Rough figures, taken from calculations and perturbed at random.

If approximate DFT (r2SCAN) is used for substitutional Se on the As site at the In₀.₂₅Ga₀.₇₅As/GaAs(001) interface (at a coverage of 1.56 × 10¹⁴ atoms cm⁻²), the resulting energy relative to the main interface site (in place of As, in the eighth atomic layer of GaAs) is 0.14 eV.
Modelling the Si₀.₅Ge₀.₅/Si(111) heterostructure with an interfacial Ge or Si atom replaced by Ga (at a coverage of 1.95 × 10¹⁴ atoms cm⁻²) (remark: the alloy is an ordered stand-in) with approximate DFT (r2SCAN), one finds that the energy relative to the main interface site (in place of Si, in the third atomic layer of Si) is about 0.2 eV.
According to approximate hybrid DFT (HSE06), the energy relative to the main interface site (in place of Si, in the first atomic layer of Si0.75Ge0.25) for the Si₀.₇₅Ge₀.₂₅/Si(001) heterostructure with an interfacial Ge or Si atom replaced by In (at a coverage of 1.69 × 10¹⁴ atoms cm⁻²) (remark: the alloy is an ordered stand-in) equals about 0.06 eV.
In approximate DFT (r2SCAN), the energy relative to the main interface site (in place of Al, in the interior of In0.5Al0.5As) associated with the Si-on-Al or Si-on-In substitutional defect at the interface of In₀.₅Al₀.₅As on (001) InP (at a coverage of 1.43 × 10¹⁴ atoms cm⁻²) is 0.37 eV.
For reference, the approximate hybrid DFT (HSE06) energy relative to the main interface site (in place of Ge, in the interior of Si0.75Ge0.25) for C in place of Ge or Si at the interface of Si0.75Ge0.25 on Si(001) (1.69×10¹⁴ per cm²) (remark: the alloy is an ordered stand-in) is about 0.12 eV.
Turning to Be_Ge or Be_Si at the Si₀.₅Ge₀.₅/Ge(001) heterointerface (at a coverage of 1.55 × 10¹⁴ atoms cm⁻²) (remark: the alloy is an ordered stand-in), the approximate hybrid DFT (HSE06) energy relative to the main interface site (in place of Ge, in the third atomic layer of Ge) amounts to 0.0 eV.
In the approximate hybrid DFT (HSE06) description of substitutional Tl on the Si site at the GaP/Si(001) interface (at a coverage of 1.69 × 10¹⁴ atoms cm⁻²), the energy relative to the main interface site (in place of Si, in the first atomic layer of Si) is -0.05 eV.
The predicted energy relative to the main interface site (in place of Ge, in the first atomic layer of Si0.5Ge0.5) for interstitial Br at the Si₀.₅Ge₀.₅/Si(110) interface (at a coverage of 1.19 × 10¹⁴ atoms cm⁻²) (remark: another sort of site lies lower; the alloy is an ordered stand-in), using approximate hybrid DFT (HSE06), is -0.1 eV.
For Se_Ge or Se_Si at the Si₀.₅Ge₀.₅/Ge(001) heterointerface (at a coverage of 1.55 × 10¹⁴ atoms cm⁻²) (remark: the alloy is an ordered stand-in), the energy relative to the main interface site (in place of Ge, in the first atomic layer of Ge) at the approximate DFT (r2SCAN) level of theory is 0.15 eV.
Checked the approximate DFT (r2SCAN) energy relative to the main interface site (in place of Ge, in the interior of Si0.75Ge0.25) for Be in place of Ge or Si at the interface of Si0.75Ge0.25 on Si(110) (1.19×10¹⁴ per cm²) (remark: the alloy is an ordered stand-in) and got 0.0 eV.
